Q: What does ML-r2SCAN+U+rVV10 give for RbCrNa3 [C2/c]?
A: The estimated V(∂Eg^dir/∂V) is -0.55 eV.

Q: What does ML-DFT (r2SCAN) give for Ba₇W₃O₁₅ [P1]?
A: The estimated V(∂Eg^dir/∂V) is 0.69 eV.